Surrogate-model predictions

A pair made of an arsenic-for-silicon substitution and a chromium-for-germanium substitution in zincblende Si0.5Ge0.5 (an ordered alloy) was studied in ML-hybrid DFT (HSE06) (remark: shallow levels aren't counted), where its transition level above valence band (+1/0) equals 1.08 eV.
A pair made of a lithium-for-aluminum substitution and a silicon-for-aluminum substitution in alpha-aluminium oxide in R-3c, rhombohedral was studied in ML-estimated hybrid DFT (HSE06) (remark: shallow levels aren't counted), where its transition level above valence band (0/-1) equals 1.12 eV.